Predictions of a model fitted to DFT for real and hypothetical materials.

We ran ML-r2SCAN+rVV10 with HSE06 band edges on a Cu interstitial in W2SeS3 (Pm, monoclinic) (in the growth that favours it most) (remark: further charges may be stable) and found that its energy of defect formation with the Fermi level at the gap centre is 1.8 eV.
We ran ML-DFT-r2SCAN on a dilute P solute in Pt (Fm-3m) and found that its E_sol relative to the pure solute element is 0.4 eV.
When glassy P7Se93 is calculated with ML-r2SCAN with HSE06's shift (remark: a learned potential made the glass; this method failed a lab check), the predicted Tauc gap energy ET is 1.5 eV.
We ran ML-r2SCAN+D3 on glassy Ga19Si3Te78 (remark: a learned potential made the glass) and found that its formation energy per atom is -0.1 eV atom⁻¹.